Machine-learning estimates, not calculations

Task: estimate the surrogate HSE06 result for a complex of Sn substituting for Si and substitutional Al on the Si site at nearest-neighbour separation in Si2N2O (space group Cmc21).
Answer: defect-pair binding energy for Al_Si(+1) + Sn_Si(0) → Al_Si–Sn_Si(+1) 0.18 eV

Task: estimate the estimated HSE06 result for the first-neighbour pair formed by one O atom in place of a host Hf atom and one Mn atom in place of a host Hf atom in ferroelectric orthorhombic HfO2.
Answer: pair binding energy (Mn_Hf(0) + O_Hf(0) → Mn_Hf–O_Hf(0)) 0.56 eV